Surrogate-model predictions

zinc-blende GaP, interstitial W in charge state +2 | ML-estimated r2SCAN | kinetic barrier to long-range diffusion 1.37 eV
α-quartz SiO2, K at an interstitial site paired with the Cr interstitial at nearest-neighbour distance | ML-predicted HSE06 | binding energy of the pair in charge state +1 0.5 eV